# Estimates from a network trained on simulations

TiO<sub>2</sub>(100) [P4<sub>2</sub>/mnm] on trigonal SnSe<sub>2</sub>(0001)
functional: ML-r2SCAN+rVV10 with HSE06 band edges
VBM of TiO<sub>2</sub> relative to SnSe<sub>2</sub>: -1.88 eV

4H SiC(11-20) on ilmenite-type CaSnO<sub>3</sub>(0001), lattice match 2
functional: ML-r2SCAN+rVV10 with HSE06 band edges
VBM of SiC relative to CaSnO<sub>3</sub>: 3.22 eV

half-Heusler ThNiSn(110) on hexagonal WSe<sub>2</sub>(0001)
functional: ML-r2SCAN+rVV10 with HSE06 band edges
VBM of ThNiSn relative to WSe<sub>2</sub>: 0.80 eV

rhombohedral Al<sub>4</sub>C<sub>3</sub>(0001) on hexagonal BaAgSb(10-12)
functional: ML-r2SCAN+rVV10 with HSE06 band edges
VBM of Al<sub>4</sub>C<sub>3</sub> relative to BaAgSb: -1.54 eV

trigonal TiS<sub>2</sub>(0001) on trigonal Si<sub>3</sub>N<sub>4</sub>(10-10)
functional: ML-r2SCAN+rVV10 with HSE06 band edges
VBM of TiS<sub>2</sub> relative to Si<sub>3</sub>N<sub>4</sub>: 0.82 eV

R-3c Ga2O3(01-12) on R-3m CaCN2(01-12)
functional: ML-r2SCAN+rVV10 with HSE06 band edges
VBM of Ga<sub>2</sub>O<sub>3</sub> relative to CaCN<sub>2</sub>: -1.48 eV

orthorhombic Gd<sub>3</sub>NbO<sub>7</sub>(100) on tetragonal CdSnAs<sub>2</sub>(110), lattice match 2
functional: ML-r2SCAN+rVV10 with HSE06 band edges
remark: 4f levels left out
VBM of Gd<sub>3</sub>NbO<sub>7</sub> relative to CdSnAs<sub>2</sub>: -3.03 eV

P-3m1 SnSe2(0001) on P-4m2 AlInP2(001) [zincblende (100)]
functional: ML-r2SCAN+rVV10 with HSE06 band edges
VBM of SnSe<sub>2</sub> relative to AlInP<sub>2</sub>: -0.58 eV

Fm-3m NaCl(110) on Pnnm OsAs2(010)
functional: ML-r2SCAN+rVV10 with HSE06 band edges
VBM of NaCl relative to OsAs<sub>2</sub>: -2.89 eV

orthorhombic ThS<sub>2</sub>(011) on orthorhombic MgGeN<sub>2</sub>(010), lattice match 2
functional: ML-r2SCAN+rVV10 with HSE06 band edges
VBM of ThS<sub>2</sub> relative to MgGeN<sub>2</sub>: 0.80 eV

grossite CaAl<sub>4</sub>O<sub>7</sub>(110) on cubic BaSnO<sub>3</sub>(100), lattice match 2
functional: ML-r2SCAN+rVV10 with HSE06 band edges
VBM of CaAl<sub>4</sub>O<sub>7</sub> relative to BaSnO<sub>3</sub>: -0.08 eV

cubic CoAl<sub>2</sub>O<sub>4</sub>(100) on SiC(110) [F-43m]
functional: ML-r2SCAN+rVV10 with HSE06 band edges
VBM of CoAl<sub>2</sub>O<sub>4</sub> relative to SiC: -1.03 eV